Surrogate-model predictions

1. α-Al (100) on cubic Co2MnSi (111): ML-estimated r2SCAN+rVV10 work of separation W_sep 4.3 J m-2
2. rhombohedral NiS (11-20) on cubic TiW (110) [bcc (110)]: ML-estimated r2SCAN+rVV10 work of separation W_sep 3.59 J m-2
3. rhombohedral Sb (0001) on tetragonal TaMoN (001): ML-estimated r2SCAN+rVV10 work of separation W_sep 0.82 J m-2
4. orthorhombic Bi2TeO6 (010) on hexagonal ZnS (0001)B: ML-estimated r2SCAN+rVV10 work of separation W_sep 0.73 J m-2
5. cubic RbBr (110) on orthorhombic LaYO3 (001): ML-estimated r2SCAN+rVV10 work of separation W_sep 0.5 J m-2
6. cubic Mo3Ga (110) on tetragonal FePt (101): ML-estimated r2SCAN+rVV10 work of separation W_sep 4.17 J m-2
7. tetragonal TaO2 (110) on α-Al (111): ML-estimated r2SCAN+rVV10 work of separation W_sep 1.66 J m-2
8. cubic Fe (110) on rhombohedral Bi (0001): ML-estimated r2SCAN+rVV10 work of separation W_sep 1.51 J m-2
9. monoclinic Te2O5 (001) on monoclinic ZnV2O6 (001): ML-estimated r2SCAN+rVV10 work of separation W_sep 0.83 J m-2
10. rhombohedral TlSbTe2 (0001) on rhombohedral NdAlO3 (10-14): ML-estimated r2SCAN+rVV10 work of separation W_sep 0.27 J m-2
11. Ir(001) on TiO2(001) (anatase structure): ML-estimated r2SCAN+rVV10 (remark: this method failed a lab check: a work of adhesion's change between two substrates) work of separation W_sep 1.77 J m-2
12. fcc Pt (111) on L12 VIr3 (110): ML-estimated r2SCAN+rVV10 work of separation W_sep 4.69 J m-2